Estimates, from a fitted model

Columns: ML-estimated forbidden gap [electron volts]; ML-estimated Young's modulus [GPa]; ML-estimated static dielectric constant; ML-estimated characteristic Debye temperature [K]; ML-estimated bulk modulus B [GPa]
Li1.96Pd0.04MgSi | 0.87 80 20.1 538 42.7
AgAl3As2Se2 | 2.14 72 9.1 286 66
RbNdHgSe3 | 2.36 41 14.0 161 29.7
PrH3GeSO7 | 5.66 79 9.4 394 66
Ba3V2S4O16 | 2.58 62 9.1 330 48.4
LiEu4C3Cl3O6 | 2.23 59 8.0 274 48.5
SrCuTlS3 | 1.33 53 18.5 214 44.1
TbZn9As7 | 0.68 90 19.9 278 69
Li0.8K0.2BiS2 | 0.79 53 65 225 38.9
SrNd2Ta2N6 | 1.50 230 59 391 153
NdEr3S6 | 2.31 90 17.4 280 79
Na2AgBi0.29Sb0.71Br6 | 2.35 18 13.1 138 19.0
NaSr3SnAsS8 | 2.34 48 11.5 249 36.0
ZrGa4Si2C4 | 1.09 230 20.1 520 146
YCd3P3 | 1.08 90 19.4 286 64
GaS0.84Se0.16 | 2.51 54 9.2 247 35.4